* Na₂NbPN₄ in I4̄: ML-r2SCAN hole effective mass along c 2.53 m0
* CsAgNpS₃ in Cmcm: ML-r2SCAN+rVV10 hole effective mass along c 1.78 m0
* Ba2CaGeSe5 in Cmc21: ML-r2SCAN+rVV10 hole effective mass along c 1.72 m0
* MnBC₅O₅I₂ in Fdd2: ML-r2SCAN+U+rVV10 hole effective mass along c 6.6 m0
* Sr₃RaRu₂O₉ in P6₃/mmc: ML-r2SCAN hole effective mass along c 10.6 m0
* Mn(MgH₄)₂ in P2₁2₁2: ML-r2SCAN hole effective mass along c 4.2 m0
* AgInSnSe₄ in I4̄: ML-r2SCAN+rVV10 hole effective mass along c 0.84 m0
* Rb2OsBr2F4 in Fmmm: ML-r2SCAN+rVV10 hole effective mass along c 3.4 m0
* Bi₆TeO₁₂ in R3̄: ML-r2SCAN hole effective mass along c 2.30 m0
* C₁₂H₁₈Gd₂N₂NiO₂₀ in P1̄: ML-r2SCAN+U+rVV10 hole effective mass along c 5.0 m0
* GaCdInTe₄ in Imma: ML-r2SCAN hole effective mass along c 0.88 m0
* Rb₄YHf₃AgS₁₆ in R3m: ML-r2SCAN+rVV10 hole effective mass along c 4.8 m0
* C12H18Dy2N2CaO20 in P-1: ML-r2SCAN+U+rVV10 hole effective mass along c 5.3 m0
* Ca₂AlNbO₆ in P4mm: ML-r2SCAN hole effective mass along c 2.30 m0
* VSn₃PoNCl₁₁ in Pc: ML-r2SCAN+U+rVV10 hole effective mass along c 4.3 m0
* LiTbO₂ in R3̄m: ML-r2SCAN hole effective mass along c 1.22 m0
* Y₃AlTiO₇ in P6₃: ML-r2SCAN hole effective mass along c 1.86 m0
* NbHSeTe in R3m: ML-r2SCAN+rVV10 hole effective mass along c 1.02 m0
* Al₅As₃Se₃ in Pmm2: ML-r2SCAN+rVV10 hole effective mass along c 2.45 m0
* Sr₂ThSi₈O₂₀ in I422: ML-r2SCAN hole effective mass along c 5.2 m0
* Ga₄MoWO₁₂ in P2/c: ML-r2SCAN+rVV10 hole effective mass along c 3.4 m0
* VRbCl3 in Pnma: ML-r2SCAN+rVV10 hole effective mass along c 24.8 m0
* CaLa₂TiN₄ in Cmcm: ML-r2SCAN hole effective mass along c 1.75 m0
* SrSm2S4 in Pnma: ML-r2SCAN+rVV10 hole effective mass along c 1.41 m0